# Output of a DFT surrogate for possibly hypothetical materials (not calculations)

ScMg$_4$Au$_5$ in P4/mmm; ML-DFT (r2SCAN); mean sound velocity v$_m$: 2.08 km/s
BaGaGeF in P4/nmm; ML-DFT (r2SCAN); mean sound velocity v$_m$: 2.35 km/s
Sc2Fe3Cu4Sb3As in C222; ML-DFT (r2SCAN); mean sound velocity v$_m$: 2.88 km/s
In$_2$SnBi in P4mm; ML-DFT (r2SCAN); mean sound velocity v$_m$: 1.113 km/s
MgAgGa in Immm; ML-DFT (r2SCAN); mean sound velocity v$_m$: 2.33 km/s
TaPd$_5$Fe$_2$ in I4/mmm; ML-DFT (r2SCAN); mean sound velocity v$_m$: 2.84 km/s
C16H16CdO10S in P-1; ML-r2SCAN+rVV10; mean sound velocity v$_m$: 2.13 km/s
TiAlSi in Pnma; ML-DFT (r2SCAN); mean sound velocity v$_m$: 5.25 km/s
Ba7GaN2 in Fm-3m; ML-DFT (r2SCAN); mean sound velocity v$_m$: 1.48 km/s
YTaNi$_2$ in P4/mmm; ML-DFT (r2SCAN); mean sound velocity v$_m$: 2.54 km/s
Zr$_3$PdCu in P$\bar{1}$; ML-DFT (r2SCAN); mean sound velocity v$_m$: 2.30 km/s
Nb$_6$GaIn$_2$ in P$\bar{6}$2m; ML-DFT (r2SCAN); mean sound velocity v$_m$: 2.94 km/s
BaSr$_6$Ir in C2/c; ML-DFT (r2SCAN); mean sound velocity v$_m$: 1.68 km/s
Ti$_4$CrGa$_3$ in I4/mcm; ML-DFT (r2SCAN); mean sound velocity v$_m$: 3.87 km/s
HfNi$_6$B$_3$I$_4$N$_7$ in P2$_1$/m; ML-DFT (r2SCAN); mean sound velocity v$_m$: 2.23 km/s
Sr$_2$NiZn$_2$ in C2/m; ML-DFT (r2SCAN); mean sound velocity v$_m$: 1.91 km/s